Compound & Space group & System & Method & Result \\
\hline
Li$_{2}$AgSbSe$_{4}$ & P2$_{1}$/m, no. 11 & (102) slab & ML-r²SCAN+rVV10 & specific surface energy 0.34 J/m² \\
lutetium pyrosilicate & Fd$\bar{3}$m, no. 227 & - & ML-r2SCAN & formation energy from the elements -3.40 eV atom⁻¹ \\